formula & symmetry & functional & result \\
\hline
MgB12H12 & R3 & ML-r2SCAN shifted to the HSE06 gap & birefringence at long wavelengths 0.013 \\
As$_{3}$Cu$_{2}$Mn$_{4}$O$_{16}$Y & P2$_{1}$/c, No. 14 & ML-r2SCAN+U and HSE06 & total infrared intensity 17976 km/mol \\